Crystal, Symmetry, Case, Method, Adsorption energy of CO by RPBE [eV]
NaLi2Fe2Ge3, P-3, (0001) surface, ML-RPBE, -0.59